# Estimates from a network trained on simulations for known or invented materials (not first-principles results)

## Sc₈Ag₃Bi₄Au₃ (I4/m), (001)-oriented surface
ML-r²SCAN+rVV10 results
vacuum work function: 3.94 eV

## Zn2As2O7 (C2/c), Eu on Zn's site
ML-r²SCAN with HSE06 band edges results
remark: further charges may be stable
(+1/0) level relative to the valence band maximum: 3.23 eV